tetragonal Cu2MnWTe5 [P-421m]
functional: ML-r²SCAN
K0: 18.5 GPa

triclinic Rb3YTlV3Ni4O16 [P-1]
functional: ML-r²SCAN
electron effective mass m*: 4.8 m_0

a-Al0.44Mg0.33Ba0.23O0.83N0.26
functional: ML-r²SCAN
remark: a learned potential made the glass
static k value: 11.7

triclinic Sn16H12CaO12 [P-1]
functional: ML-r2SCAN+rVV10
electron effective mass m*: 1.02 m_0

triclinic Zr2TaN3 [P1]
functional: ML-r²SCAN
heat of formation: -1.71 eV per atom

junction between β-Al0.25In0.5Ga1.25O3 and β-AlGa0.5In0.5O3, (001) orientation, at the in-plane lattice constant of β-In0.5Ga1.5O3
functional: an ML model of a dielectric-dependent hybrid + SOC
remark: this method failed a lab check
valence-band offset (first layer minus the second layer): 0.19 eV

hexagonal Th3C2Cl [P63/mmc]
functional: an ML model of the bands' velocities (r2SCAN, with PBEsol's spin-orbit correction)
Drude plasma frequency calculated with r2SCAN: 2.86 eV

rhombohedral Ho3Si4Sn2Ir3 [R3]
functional: ML-r²SCAN
heat of formation: -0.86 eV per atom

a-Al0.49Sr0.24Si0.22Hf0.05O1.06N0.3
functional: ML-r²SCAN
remark: a learned potential made the glass
static k value: 9.9

P4/nmm BiOCl(001) on F-43m InP(100), fit 2
functional: ML-r2SCAN+rVV10
remark: this method failed a lab check
work of separation (WoS): 0.38 J/m2

rhombohedral Ba3AgAsO6(11-20) slab [R-3c]
functional: ML-r²SCAN
IP: 2.90 eV

monoclinic BaMnTeO6 [C2/m]
functional: ML-r2SCAN+U
electron effective mass m*: 7.2 m_0

orthorhombic Pt3CuO6 [Cmmm]
functional: ML-r²SCAN
estimated band gap: 0.00 eV

tetragonal Pb15Te16SnO48 [P4mm]
functional: ML-r²SCAN
modulus of elasticity in shear: 24.0 GPa

junction between Ga0.75Al0.25As and AlAs, (001) orientation, at the in-plane lattice constant of GaAs
functional: ML-HSE06 + SOC
remark: this method failed a lab check
conduction-band offset (second layer minus the first layer): -0.10 eV

Se [P3121], (10-10) surface
functional: ML-r2SCAN+rVV10
IP: 5.34 eV

monoclinic Sm2Cd5Te4Se4(010) slab [C2/m], from the bulk band edges
functional: ML-r2SCAN+rVV10
remark: 4f levels left out
IP: 5.40 eV

triclinic MgSc4CoPb2O12 [P-1]
functional: ML-HSE06
electronic part of the relative permittivity (εel): 4.55

rhombohedral Pd2AgB(11-20) slab [R3m]
functional: ML-r²SCAN
work function φ: 4.50 eV

junction between Ga0.5In0.5P and Ga0.375In0.625P, (110) orientation, at the in-plane lattice constant of InP
functional: ML-HSE06 + SOC
remark: this method failed a lab check
conduction-band offset (second layer minus the first layer): -0.04 eV

LaPt5–AlGaN2(000-1) interface
functional: ML-r²SCAN
interfacial energy σ: 1.41 J/m2

tetragonal Mg6GeSb [P4/nmm]
functional: ML-r²SCAN
heat of formation: -0.22 eV per atom

NiAl(110) on TiSi(210) (FeB structure)
functional: ML-r2SCAN+rVV10
remark: this method failed a lab check
interfacial cleavage energy: 2.80 J/m2

a-ZrO2–SiO2–MgO (54 mol% ZrO2, 30 mol% SiO2, 16 mol% MgO)
functional: ML-r²SCAN
remark: a learned potential made the glass
static k value: 14.4

MgNi4Al3 [R-3m]
functional: ML-r2SCAN, quasi-harmonic to first order
direction-averaged linear expansion coefficient αL(300 K) computed with the r2SCAN functional: 12.9 ×10⁻⁶ K⁻¹

a-Al2O3–BaO–TiO2 (39.9 mol% Al2O3, 36.4 mol% BaO, 23.8 mol% TiO2)
functional: ML-r2SCAN+rVV10
remark: a learned potential made the glass
modulus of elasticity in tension: 78 GPa

orthorhombic Cs2CoMnS4 [Fddd]
functional: ML-r2SCAN+rVV10
estimated band gap: 0.17 eV

CsRbKAuPb3Sn [P21/m], Au and Sn on each other's sites, charge: 0
functional: ML-r2SCAN+rVV10
total energy change on exchanging the positions of two nearby atoms: 0.61 eV

monoclinic Ca3Th2HfN6 [Pc]
functional: ML-r²SCAN
electron effective mass m*: 0.55 m_0

junction between Zn0.3125Hg0.6875Se and InP0.625As0.375, (001) orientation, at the in-plane lattice constant of InP
functional: ML-HSE06 + SOC
remark: this method failed a lab check
conduction-band offset (second layer minus the first layer): 0.66 eV

tetragonal NaBiGeS4 [P4/nnc]
functional: ML-r2SCAN and r2SCAN+rVV10
electronic part of the relative permittivity (εel): 6.55

tetragonal CuGa2AsS2 [I-4m2], H at an interstitial site (H(i)), optimal growth conditions for forming the defect
functional: ML-r2SCAN with HSE06 band edges
remark: further charges may be stable
formation energy with the Fermi level at midgap: 1.62 eV